Calculated results with some random noise added

According to approximate HSE06, an extra, interstitial nitrogen atom beside arsenic at a nitrogen site in wurtzite GaN has a (+1/0) level measured from the valence band maximum of 1.77 eV.
According to approximate r2SCAN, the He interstitial in charge state 0 in SiC (4H) has a diffusion barrier (within the (0 0 1) plane) of 2.17 eV.
At the approximate HSE06 level, a single W atom replacing In and a single F atom replacing O on neighbouring sites in InGaZnO4 (space group P2/m) (an ordered alloy) shows a ε(+3/+2) − E_V of 2.51 eV.
According to approximate HSE06, a Sr atom occupying a Hf site next to the O vacancy in HfO2 (space group Pca21) (remark: the host may rearrange around Sr_Hf–v_O(+2)) has a binding energy associated with Sr_Hf(0) + v_O(+2) → Sr_Hf–v_O(+2) of 0.36 eV.
At the approximate HSE06 level, Na occupying one Zn site paired with one Cu atom in place of a host Zn atom at nearest-neighbour distance in wurtzite ZnO shows a ε(0/-1) referenced to the valence band edge of 0.75 eV.
At the approximate HSE06 level, the nearest-neighbour pair of a single La atom replacing Al and the C-on-Al substitution in α-Al2O3 (remark: C_Al–La_Al(-4) has rearranged away from the named sites; the host may rearrange around C_Al–La_Al(-4); C_Al–La_Al(-4) may not be converged; C_Al–La_Al(-5) can rearrange into a lower defect; C_Al–La_Al(-5) has rearranged away from the named sites; the host may rearrange around C_Al–La_Al(-5); C_Al–La_Al(-5) may not be converged) shows a ε(-4/-5) − E_V of 7.2 eV.
According to approximate HSE06, N in place of one O atom next to Zn substituting for Sn in rutile SnO2 (space group P42/mnm) has a binding energy (positive if they attract) (N_O(0) + Zn_Sn(0) → N_O–Zn_Sn(0)) of 2.38 eV.
At the approximate HSE06 level, the Sn_In-V_In pair in zinc-blende InP (remark: Sn_In–v_In(0) can rearrange into a lower defect; Sn_In–v_In can rearrange into a lower defect) shows a ε(0/-1) above the valence band maximum of 0.6 eV.
According to approximate HSE06, a La_Hf substitution paired with a W_Hf substitution in HfZrO4 (space group Pc) (an ordered alloy) (remark: some electrons of La_Hf–W_Hf(-4) may be the host's own; some electrons of W_Hf(-3) may be the host's own) has a pair binding energy at total charge -4 of -0.44 eV.
At the approximate HSE06 level, one Zr atom in place of a host Si atom next to substitutional Zr on the Si site in α-quartz SiO2 shows a neutral binding energy of -0.45 eV.
According to approximate r2SCAN, the +2 state of Ti interstitial in BN (space group P63/mmc) (hexagonal, unpaired electrons: 2) has a hopping barrier for long-range diffusion (within the (0 0 1) plane) of 0.58 eV.
According to approximate HSE06, Fe occupying one Ga site immediately neighbouring the Mg-on-Ga substitution in β-Ga2O3 has a thermodynamic charge transition level (0/-1) from the valence band of 1.32 eV.
At the approximate HSE06 level, the Al-on-Zr substitution adjacent to the Mg-on-Zr substitution in monoclinic ZrO2 (remark: the host may rearrange around Al_Zr–Mg_Zr(-1)) shows a complex binding energy, Al_Zr(-1) + Mg_Zr(0) → Al_Zr–Mg_Zr(-1) of 1.25 eV.
According to approximate HSE06, the Ge_Si-Ti_Si complex in beta-Si3N4 (space group P63/m) has a binding energy with the Fermi level at the valence band's top of 0.11 eV.
At the approximate HSE06 level, Te on the As site next to an extra, interstitial H atom in zinc-blende AlAs (space group F-43m) shows a binding energy (positive if they attract) (Te_As(+1) + H_i(-1) → Te_As–H_i(0)) of 0.67 eV.
According to approximate HSE06, the V_O-V_Si complex in hafnon (HfSiO4) (remark: v_O–v_Si can rearrange into a lower defect) has a depth of the -2/-3 level below the CBM of 1.41 eV.
At the approximate HSE06 level, the S_N-N_i complex in wurtzite AlN shows a binding energy with the Fermi level at mid-gap of 0.73 eV.
At the approximate HSE06 level, the Al_Y-N_O complex in bixbyite Y2O3 shows an energy gain upon Al_Y(0) + N_O(+2) → Al_Y–N_O(+2) of 1.7 eV.
At the approximate HSE06 level, interstitial O next to interstitial O in bixbyite In2O3 shows a binding energy (positive if they attract) (between neutral defects) of 0.11 eV.
At the approximate HSE06 level, the V_Ca-F_i complex in fluorite CaF2 shows a pair binding energy at total charge -1 of 1.22 eV.
At the approximate HSE06 level, magnesium on the gallium site next to a missing gallium atom in zinc-blende GaP (remark: Mg_Ga–v_Ga(0) can rearrange into a lower defect; Mg_Ga–v_Ga can rearrange into a lower defect; v_Ga can rearrange into a lower defect) shows an equilibrium binding energy at the valence band's top of 0.69 eV.
According to approximate HSE06, F on O's site next to Li on Be's site in wurtzite BeO has an association energy for F_O(+1) + Li_Be(-1) → F_O–Li_Be(0) of 1.26 eV.
According to approximate HSE06, the 1NN complex of a single La atom replacing Zr with substitutional N on the O site in zircon (ZrSiO4) has an energy lowering upon pairing, La_Zr(-1) + N_O(+2) → La_Zr–N_O(+1) of 0.92 eV.
At the approximate HSE06 level, F substituting for S with the N-on-S substitution as its nearest neighbour in bulk 2H-MoS2 shows a complex binding energy for total charge 0 of 1.09 eV.
According to approximate HSE06, the Si_Ge substitutional defect as a nearest neighbour of Bi substituting for Ge in germanium has a binding energy in the neutral charge state of -0.03 eV.